Surrogate-model predictions

Within estimated r2SCAN+rVV10, an orthorhombic ZrPtGe(001)/L12 ScRh3(100) junction is found to have an ideal work of separation of 4.47 J/m2.